Approximate values from a learned model for real and hypothetical materials (not calculations):

Calculations on GaSb (110) with a VCoSi overlayer with ML-DFT (r2SCAN) yield a γ_int of 1.7 J/m².

Calculations on AlN (10-10) with an Er3Si5 overlayer with ML-DFT (r2SCAN) yield a γ_int of 1.3 J/m².

Calculations on PdH on GaAs(001) with ML-DFT (r2SCAN) yield a γ_int of 0.1 J/m².

With ML-DFT (r2SCAN), we obtain for SiGe (100) with a Pd2Si overlayer a γ_int of 1.0 J/m².

With ML-DFT (r2SCAN), we obtain for 4H-SiC (0001) with a ScRh overlayer a γ_int of 1.7 J/m².

Calculations on GaN (000-1) with a WB2 overlayer with ML-DFT (r2SCAN) yield a γ_int of 1.3 J/m².

Calculations on GaN (0001) with a CaGe overlayer with ML-DFT (r2SCAN) yield a γ_int of 1.2 J/m².

With ML-DFT (r2SCAN), we obtain for CrSi on Ge(111) a γ_int of 1.5 J/m².

With ML-DFT (r2SCAN), we obtain for Ge (111) with a PtSb overlayer a γ_int of 0.2 J/m².

With ML-DFT (r2SCAN), we obtain for Si (111) with a WC overlayer, with Y segregation a γ_int of 1.5 J/m².

With ML-DFT (r2SCAN), we obtain for 3C-SiC (100) with a PdTe overlayer a γ_int of 1.2 J/m².

Calculations on ZnO (10-10) with a La3Se4 overlayer with ML-DFT (r2SCAN) yield a γ_int of -0.8 J/m².